Learned estimates of DFT results for materials that may not exist

Mo$_{4}$Ni$_{15}$Ga in P4/nmm by ML-DFT-r2SCAN => ΔE$_{f}$ -0.05 eV atom⁻¹
Ta$_{8}$Nb$_{5}$FePd$_{2}$ in I4/mmm by ML-DFT-r2SCAN => ΔE$_{f}$ -0.09 eV atom⁻¹
Zn2AuPd in Fm-3m by ML-DFT-r2SCAN => ΔE$_{f}$ -0.37 eV atom⁻¹
Ca$_{15}$MgIn$_{9}$Cu$_{14}$Ag$_{4}$ in Pmm2 by ML-DFT-r2SCAN => ΔE$_{f}$ -0.28 eV atom⁻¹
LaRhP in I4$_{1}$md by ML-DFT-r2SCAN => ΔE$_{f}$ -1.38 eV atom⁻¹
CsBaTaS$_{4}$ in P2$_{1}$/m by ML-r²SCAN+rVV10 => ΔE$_{f}$ -1.75 eV atom⁻¹
LaCu$_{5}$Pt$_{7}$ in Ima2 by ML-DFT-r2SCAN => ΔE$_{f}$ -0.40 eV atom⁻¹
CsSc$_{5}$TlAg$_{2}$Au$_{3}$O$_{12}$ in I4/m by ML-vdW-DF-cx => ΔE$_{f}$ -2.15 eV atom⁻¹
AgInS$_{2}$O$_{8}$ in C2 by ML-DFT-r2SCAN => ΔE$_{f}$ -1.41 eV atom⁻¹
BaNdZnTaO$_{6}$ in P2$_{1}$ by ML-HSEsol => ΔE$_{f}$ -2.98 eV atom⁻¹
YPtAgIn in R3m by ML-DFT-r2SCAN => ΔE$_{f}$ -0.73 eV atom⁻¹
AgBiSSe in P$\bar{1}$ by ML-DFT-PBEsol => ΔE$_{f}$ -0.25 eV atom⁻¹
Cr$_{3}$Co$_{5}$Ni$_{3}$Pt$_{15}$ in Cmmm by ML-DFT-r2SCAN => ΔE$_{f}$ -0.20 eV atom⁻¹
Rb$_{9}$Mn$_{2}$Co$_{4}$I$_{24}$ in R$\bar{3}$m by ML-r²SCAN+U+rVV10 => ΔE$_{f}$ -1.02 eV atom⁻¹
In$_{2}$AlAsO$_{3}$ in Pc by ML-r²SCAN+rVV10 => ΔE$_{f}$ -1.83 eV atom⁻¹
AlMo$_{3}$N$_{5}$ in Cmcm by ML-r²SCAN+rVV10 => ΔE$_{f}$ -0.77 eV atom⁻¹
NaSrCaMg2AlN4 in C2/m by ML-DFT-r2SCAN => ΔE$_{f}$ -0.92 eV atom⁻¹
Sr$_{5}$Sn$_{2}$V in Pbam by ML-DFT-r2SCAN => ΔE$_{f}$ -0.41 eV atom⁻¹
LiRbSb$_{2}$O$_{4}$ in Cc by ML-DFT-r2SCAN => ΔE$_{f}$ -1.68 eV atom⁻¹
KTlRe2O8 in Pmn21 by ML-DFT-r2SCAN => ΔE$_{f}$ -1.86 eV atom⁻¹
EuPrNi$_{2}$Zn$_{6}$ in Pmn2$_{1}$ by ML-DFT-r2SCAN => ΔE$_{f}$ -0.32 eV atom⁻¹
AgAlP$_{2}$Se$_{6}$ in C2 by ML-DFT-r2SCAN => ΔE$_{f}$ -0.38 eV atom⁻¹
Ti$_{2}$SN$_{2}$ in Cmc2$_{1}$ by ML-r²SCAN+rVV10 => ΔE$_{f}$ -1.61 eV atom⁻¹
BiAlTeBr$_{4}$ in I$\bar{4}$ by ML-DFT-r2SCAN => ΔE$_{f}$ -0.91 eV atom⁻¹